ML-r2SCAN+rVV10 predicts that KRbCa2As2 (P4mm) has an effective mass of conduction electrons within the a–b plane of 0.255 mₑ. ML-r2SCAN gives HfNi6Ga (P4/mmm) a K of 202 GPa.